Surrogate-model predictions

4H-carborundum, interstitial phosphorus diffusion, +1 charge state by ML-estimated r2SCAN → migration barrier 1.73 eV
w-aluminium nitride, gallium–manganese defect pair (Ga_Al–Mn_i) by estimated HSE06 (remark: shallow levels aren't counted) → (0/-) thermodynamic transition level above the valence band edge 5.42 eV
SiO2 in P3221, As migration by the vacancy mechanism, α-quartz, on O's site, paired with a vacancy of O, charge +1 by ML-predicted r2SCAN → migration barrier 3.79 eV
monoclinic HfO2 in P21/c, Li on Hf's site next to interstitial Cu by estimated HSE06 → pairing energy (neutral defects, energy cost of separating the pair) 7.24 eV
Si2N2O in Cmc21, Au migration by the interstitial mechanism, orthorhombic, charge 0 by ML-predicted HSE06 → migration barrier 0.5 eV
monoclinic gallia, copper–vacancy defect pair (Cu_Ga–Va_Ga) by ML-predicted HSE06 (remark: shallow levels aren't counted) → (2-/3-) thermodynamic transition level above the valence band edge 2.23 eV
ZB gallium monoarsenide, nitrogen–sodium defect pair (N_As–Na_Ga) by ML-HSE06 → pairing energy (N_As (q = 0) + Na_Ga (q = -1) ⇌ (N_As–Na_Ga) (q = -1), energy cost of separating the pair) 0.98 eV
bixbyite scandium(III) oxide, migration of the S_O–Va_O pair, +2 charge state by estimated HSE06 → migration barrier 1.94 eV
zincite (zinc monoxide), germanium–manganese defect pair (Ge_Zn–Mn_i) by ML-predicted HSE06 (remark: shallow levels aren't counted) → (4+/3+) thermodynamic transition level above the valence band edge 0.87 eV
diamond cubic elemental silicon, gold–nickel defect pair (Au_Si–Ni_i) by ML-HSE06 (remark: shallow levels aren't counted) → (0/-) thermodynamic transition level above the valence band edge 0.61 eV
θ-Al2O3 in C2/m, Se on O's site next to interstitial Na by ML-predicted HSE06 → pairing energy (EF = Ev + Eg/2, energy cost of separating the pair) 0.18 eV
C (carbon) in #227, magnesium–iron defect pair (Mg_C–Fe_i) by ML-predicted HSE06 → pairing energy (Mg_C (q = 0) + Fe_i (q = +1) ⇌ (Mg_C–Fe_i) (q = +1), energy cost of separating the pair) 3.9 eV
tetragonal germanium oxide, chlorine–nitrogen defect pair (Cl_O–N_i) by ML-predicted HSE06 (remark: shallow levels aren't counted) → (3+/2+) thermodynamic transition level above the valence band edge 0.48 eV
hexagonal lanthanum(III) oxide, titanium–manganese defect pair (Ti_La–Mn_i) by surrogate HSE06 (remark: shallow levels aren't counted) → (4+/3+) thermodynamic transition level above the valence band edge 2.15 eV
wurtzite gallium mononitride in #186, lithium–carbon defect pair (Li_Ga–C_i) by ML-estimated HSE06 → pairing energy (Li_Ga (q = -1) + C_i (q = +2) ⇌ (Li_Ga–C_i) (q = +1), energy cost of separating the pair) 3.43 eV
bixbyite indium sesquioxide in #206, aluminum–iron defect pair (Al_In–Fe_i) by ML-HSE06 → pairing energy (n-type limit, EF = Ec, energy cost of separating the pair) 0.33 eV